Estimated by a model fitted to DFT

crystal, method, work of separation per unit area [J/m²]
Bi2GeTe4 (0001) covered by Na3OCl (110), estimated r2SCAN+rVV10, 0.4
Ti6O (0001) covered by TaS2 (0001), estimated r2SCAN+rVV10, 3.4